Estimated by a model fitted to DFT

{"formula": "P63/mmc InSe(0001) on R-3m RbErS2(0001)", "xc": "ML-r2SCAN+rVV10", "work of separation [J/m^2]": 0.25}
{"formula": "film of Cs(100) on Ti3SiC2(10-12)", "xc": "ML-r2SCAN+rVV10", "work of separation [J/m^2]": 0.92}
{"formula": "film of GaAs(111)B on Ag2BaSnS4(100)", "xc": "ML-r2SCAN+rVV10", "work of separation [J/m^2]": 0.68}
{"formula": "film of YSi(111) on Te(10-10)", "xc": "ML-r2SCAN+rVV10", "remark": "this method failed a lab check: work of separation", "work of separation [J/m^2]": 1.41}